| Compound | Space group | Functional | Estimated band gap [eV] |
|---|---|---|---|
| orthorhombic Cs<sub>2</sub>LiSb | #63 | ML-HSE06 hybrid DFT | 1.48 |
| monoclinic CuAl<sub>3</sub>O<sub>5</sub> | #14 | ML-HSE06 hybrid DFT | 3.80 |